Learned estimates of DFT results (not simulated directly)

compound	symmetry	case	method	remark	result
BaTi(LaO3)2	P6_3/m, no. 176	-	ML-r²SCAN+rVV10	-	bulk elastic modulus 113 GPa
Mn2Sn2O5	P6_3/mmc, no. 194	-	ML-DFT-r2SCAN	-	bulk elastic modulus 99 GPa
monolayer α-In2Se3 (octahedral In down) on In(101)	-	-	ML-r²SCAN+rVV10 with HSE06 band edges	this method failed a lab check	n-type Schottky barrier -0.55 eV
CaAgP(10-10) [P-62m] deposited on HgSe2(100) [Pa-3]	-	-	ML-r²SCAN+rVV10	this method failed a lab check	interface separation energy 1.51 J m-2
NaBiTeS	C2/c	-	ML-r²SCAN+rVV10	-	valence-band hole effective mass 0.59 m_e
Zn2MoO5	C2/c, no. 15	-	ML-DFT-r2SCAN	without LO-TO splitting	highest-frequency Γ mode without LO–TO splitting 885 cm-1
Co55Y20Mo25 amorphous alloy	-	-	ML-DFT-r2SCAN	a learned potential made the glass	mass density ρ_m 7.79 g/cm³
Ag4MnSb2Se6(001) surface	P2_1/c, no. 14	from the bulk band edges	ML-DFT-HSE06	-	ionisation energy 5.64 eV
Ce8C3N2	C2/m, no. 12	neutral V_N center, N-rich regime	ML-DFT-r2SCAN	-	defect formation energy 3.56 eV
Sn(100) on top of O-ended PtCoO2(01−11)	-	-	ML-r²SCAN+rVV10	this method failed a lab check	work of interfacial separation per unit area 1.77 J m-2
CsKGeS2(001) surface	P-1, no. 2	from the bulk band edges	ML-r²SCAN+rVV10	-	ionisation energy 3.24 eV
a-Mg10Te90	-	-	ML-r²SCAN+rVV10	a learned potential made the glass	elastic modulus 21.1 GPa